ML-HSE06 hybrid DFT predicts that Na3BeH5 [I4/mcm, no. 140] has an ε∞ of 2.77.
ML-r2SCAN meta-GGA gives C8H10N2O4 [P-1, no. 2] an ε∞ of 2.75.
ML-r2SCAN meta-GGA predicts that BCl3 [P63/m] has an ion-clamped dielectric constant (r²SCAN) of 2.50.
ML-r2SCAN meta-GGA predicts that ZnSc3InGa4GeO15 [C2, no. 5] has an ion-clamped dielectric constant (r²SCAN) of 3.90.
ML-r2SCAN meta-GGA gives Na2AgBi3SF10 [P1] an ε∞ of 3.41.
ML-HSE06 hybrid DFT predicts that NaSrGeRuO6 [Cc, no. 9] has an ε∞ of 5.49.
ML-HSE06 hybrid DFT predicts that NiZrF6 [P-1, no. 2] has an ε∞ of 2.19.
ML-r2SCAN meta-GGA predicts that Ac2O2(SO4) [C2/c, no. 15] has an ion-clamped dielectric constant (r²SCAN) of 3.45.